Sr6Y3Lu9Hf2Ge20 [Cmc21]
functional: ML-r²SCAN
resistivity at 300 K: 94 μΩ cm

Fe$_2$HNi$_4$ [Cmmm]
functional: ML-r²SCAN
resistivity at 300 K: 5.5 μΩ cm

BCaPd$_3$ [R3m]
functional: ML-r²SCAN
resistivity at 300 K: 15.3 μΩ cm

FeNi$_6$Si$_2$Tb$_2$Zr$_7$ [Cmmm]
functional: ML-r²SCAN
resistivity at 300 K: 91 μΩ cm

Cu$_2$HfSi$_2$ [I4/mmm]
functional: ML-r²SCAN
resistivity at 300 K: 17.4 μΩ cm

Cu$_3$S$_4$Sc [I-42m]
functional: ML-PBEsol + SOC
resistivity at 300 K: 67 μΩ cm

ClCo$_2$La$_2$ [P-6m2]
functional: ML-GGA-PBEsol
resistivity at 300 K: 98 μΩ cm

CrS$_8$Ti$_4$ [C2/m]
functional: ML-GGA-PBEsol
resistivity at 300 K: 100 μΩ cm

Pr6Ga4Cu2Ni6Ge3 [C2/m]
functional: ML-r²SCAN
resistivity at 300 K: 95 μΩ cm

GePd$_2$SiY [P4/nmm]
functional: ML-r²SCAN
resistivity at 300 K: 23.2 μΩ cm

As$_3$Cr$_3$Mn$_6$N$_6$Ta$_5$ [P1]
functional: ML-r²SCAN
resistivity at 300 K: 120 μΩ cm

Ca$_6$Mn$_2$Pt$_6$Si [Fdd2]
functional: ML-r²SCAN
resistivity at 300 K: 61 μΩ cm

AsLi$_5$Pd$_2$ [P4/mmm]
functional: ML-r²SCAN
resistivity at 300 K: 17.3 μΩ cm

Ge$_2$Rh$_2$Sc [P-3m1]
functional: ML-r²SCAN
resistivity at 300 K: 23.0 μΩ cm

Mn$_{12}$MoPaSc [P-6m2]
functional: ML-r²SCAN
resistivity at 300 K: 123 μΩ cm

B$_3$Ti$_2$Zr [Immm]
functional: ML-r²SCAN
resistivity at 300 K: 19.9 μΩ cm

LuN$_2$Zr [Pmma]
functional: ML-r²SCAN
resistivity at 300 K: 16.6 μΩ cm

Au$_2$CaZn$_3$ [P6/mmm]
functional: ML-GGA-PBEsol
resistivity at 300 K: 13.1 μΩ cm

LaMn$_5$P$_3$ [Cmcm]
functional: ML-r²SCAN
resistivity at 300 K: 133 μΩ cm

B$_6$HfTi$_2$ [P6/mmm]
functional: ML-r²SCAN
resistivity at 300 K: 6.5 μΩ cm

Al$_4$NbTi [P6/mmm]
functional: ML-GGA-PBEsol
resistivity at 300 K: 16.3 μΩ cm

Ca7LaMg2Zn6 [Pmm2]
functional: ML-r²SCAN
resistivity at 300 K: 51 μΩ cm

Gd$_3$InO [Pm-3m]
functional: ML-r²SCAN
resistivity at 300 K: 44.9 μΩ cm

NbSn$_2$Ti [P4/mmm]
functional: ML-GGA-PBEsol
resistivity at 300 K: 30.5 μΩ cm

Zr4N5 [C2/m]
functional: ML-r²SCAN
resistivity at 300 K: 89 μΩ cm

Al$_4$CoSc$_2$Sn$_2$ [I4/mmm]
functional: ML-r²SCAN
resistivity at 300 K: 24.0 μΩ cm

TiCo3Pt7 [I4/mmm]
functional: ML-r²SCAN
resistivity at 300 K: 13.8 μΩ cm

AlAsB$_2$Sb [Pmmn]
functional: ML-GGA-PBEsol
resistivity at 300 K: 13.8 μΩ cm

In$_{10}$Sb$_{15}$Se$_9$ [Aea2]
functional: ML-GGA-PBEsol
resistivity at 300 K: 121 μΩ cm

AlBaGaPd$_2$ [P4/nmm]
functional: ML-GGA-PBEsol
resistivity at 300 K: 40.3 μΩ cm

B$_3$GeTa$_2$ [Cmcm]
functional: ML-r²SCAN
resistivity at 300 K: 18.7 μΩ cm

Hf4Sc2CuAg [I4/mmm]
functional: ML-r²SCAN
resistivity at 300 K: 63 μΩ cm